{"compound": "Ba15Lu2In12Co2Au3", "space_group": "P4/mmm", "method": "ML-r2SCAN", "E_f [eV atom⁻¹]": -0.46}
{"compound": "Y₃Au₄Rh intermetallic", "space_group": "P4/mmm, tetragonal", "method": "ML-r2SCAN", "bare plasma frequency ω_pl [eV]": 4.32}
{"compound": "orthorhombic GeAsSe(001) on top of tetragonal YSi₂(001), coincidence cell 2", "method": "ML-r2SCAN+rVV10", "remark": "this method failed a lab check", "separation work [J m⁻²]": 0.45}
{"compound": "LiCu₂Ga intermetallic", "space_group": "Fm3̄m, cubic", "system": "(111) surface plane", "method": "ML-RPBE", "DFT-RPBE adsorption energy E_ads of H [eV]": -0.05}
{"compound": "V solute in Pt at 700 K", "method": "ML-r2SCAN", "GB segregation free energy [eV]": 0.01}
{"compound": "aluminum tin selenide Al₂SnSe", "space_group": "I4̄2d, tetragonal", "method": "ML-QSGW", "predicted band gap E_g [eV]": 1.82}
{"compound": "Mg₂Cd₂Te₃Se", "space_group": "P4̄m2, tetragonal", "method": "ML-r2SCAN", "shear modulus [GPa]": 14.4}
{"compound": "Gd(OH)₂Cl", "space_group": "P2₁/m, monoclinic", "method": "ML-r2SCAN", "remark": "without LO-TO splitting", "ω_max(Γ) [cm^-1]": 3775}
{"compound": "W₅Si₃ on a GaN(0001̄) substrate", "method": "ML-r2SCAN with HSE06 band edges", "remark": "this method failed a lab check", "n-type Schottky barrier height [eV]": 0.28}
{"compound": "ScPd₇ intermetallic", "space_group": "Fm3̄m, cubic", "method": "ML-r2SCAN", "predicted band gap E_g [eV]": 0.00}
{"compound": "amorphous zinc tungsten tellurium oxide (Zn₀.₆₆W₀.₁₉Te₀.₁₅O₁.₅₃)", "method": "ML-r2SCAN", "remark": "a learned potential made the glass", "low-frequency dielectric constant": 14.1}
{"compound": "amorphous silicon boron tantalum oxide (Si₀.₄₈B₀.₂₉Ta₀.₂₃O₁.₉₇)", "method": "ML-r2SCAN+rVV10", "remark": "a learned potential made the glass", "E-modulus [GPa]": 55}
{"compound": "amorphous Nb63Cu20Zr17 oxynitride with 50% N", "method": "ML-r2SCAN with HSE06's shift", "remark": "a learned potential made the glass; this method failed a lab check", "predicted optical band gap (Tauc) [eV]": 2.82}
{"compound": "amorphous strontium silicon aluminum oxide (Sr₀.₅Si₀.₂₈Al₀.₂₂O₁.₃₉)", "method": "ML-r2SCAN", "remark": "a learned potential made the glass", "form. energy [eV atom⁻¹]": -3.20}
{"compound": "Sb(0001)/Pt₂Si(100)", "method": "ML-r2SCAN+rVV10", "remark": "this method failed a lab check", "ideal work of separation (W_sep) [J m⁻²]": 1.32}
{"compound": "PbNd3InO8", "space_group": "Cmcm", "method": "ML-r2SCAN", "electron effective mass [m_0]": 0.51}
{"compound": "barium cadmium telluride BaCdTe₂", "space_group": "P4̄m2, tetragonal", "system": "(001) surface plane", "method": "ML-r2SCAN", "ionization potential (IP) [eV]": 5.43}
{"compound": "gadolinium tantalum boride GdTaB₂", "space_group": "R3, rhombohedral", "system": "(0001) surface plane", "method": "ML-PBEsol", "vacuum work function [eV]": 3.20}
{"compound": "Pa₂AsSi₂", "space_group": "P4/mbm, tetragonal", "method": "ML-HSE06", "predicted band gap E_g [eV]": 0.00}
{"compound": "calcium aluminum phosphide Ca₃Al₂P₄", "space_group": "C2/c, monoclinic", "system": "H in an interstitial position (Hᵢ)", "method": "an ML model of the study of a defect (r2SCAN+rVV10, against HSE06's band edges)", "remark": "further charges may be stable", "defect formation energy for a midgap Fermi level, minimized over the allowed atomic chemical potentials [eV]": 1.23}
{"compound": "CaCo2O4", "space_group": "Cmcm", "method": "ML-HSE06", "optical permittivity ε_opt": 5.79}
{"compound": "Fe₂Pd₇ intermetallic", "space_group": "Fmmm, orthorhombic", "system": "Fe/Pd site exchange, charge: 0", "method": "ML-r2SCAN", "antisite pair formation energy (nearby sites) [eV]": 0.20}
{"compound": "EuLa2O4Cl", "space_group": "P4/mmm", "system": "(114) surface", "method": "ML-r2SCAN", "specific surface energy [J m⁻²]": 0.73}
{"compound": "Be₂PoTe", "space_group": "P4̄m2, tetragonal", "system": "(110) surface plane, from the bulk band edges", "method": "ML-r2SCAN", "ionization potential (IP) [eV]": 5.03}
{"compound": "In₀.₃₇₅Ga₀.₆₂₅As₀.₅₆₂₅Sb₀.₄₃₇₅/In₀.₃₁₂₅Ga₀.₆₈₇₅As₀.₄₃₇₅Sb₀.₅₆₂₅ heterojunction, (110) orientation, at the in-plane lattice constant of GaSb", "method": "ML-HSE06+SOC", "remark": "this method failed a lab check", "valence band offset (In₀.₃₇₅Ga₀.₆₂₅As₀.₅₆₂₅Sb₀.₄₃₇₅ relative to In₀.₃₁₂₅Ga₀.₆₈₇₅As₀.₄₃₇₅Sb₀.₅₆₂₅) [eV]": -0.05}
{"compound": "thallium scandium plutonium sulfide Tl₂ScPuS₄", "space_group": "P2/m, monoclinic", "method": "ML-r2SCAN+rVV10", "electron effective mass [m_0]": 7.6}
{"compound": "Y₁₅Bi₄Cd₅AsSe₁₅", "space_group": "R3̄m, rhombohedral", "system": "(011̄2) surface plane", "method": "ML-r2SCAN+rVV10", "vacuum work function [eV]": 3.45}
{"compound": "calcium tantalum tungsten sulfide Ca₂TaWS₆", "space_group": "P2₁/c, monoclinic", "method": "ML-r2SCAN+U and HSE06", "ε_s": 28.9}
{"compound": "CaMnCuB4O10", "space_group": "R-3", "method": "ML-HSE06", "optical permittivity ε_opt": 3.80}
{"compound": "amorphous boron silicon potassium aluminum oxide (B₀.₅₉Si₀.₂₅K₀.₀₉Al₀.₀₇O₁.₅₃₅)", "method": "ML-r2SCAN", "remark": "a learned potential made the glass", "low-frequency dielectric constant": 4.34}
{"compound": "NbRhSn intermetallic", "space_group": "Pnma, orthorhombic", "method": "ML-r2SCAN+rVV10", "bulk modulus K [GPa]": 182}
{"compound": "orthorhombic HfGe₂(010)/hexagonal CdS(101̄0) interface", "method": "ML-r2SCAN+rVV10 with HSE06 band edges", "remark": "this method failed a lab check", "n-type Schottky barrier height [eV]": 0.16}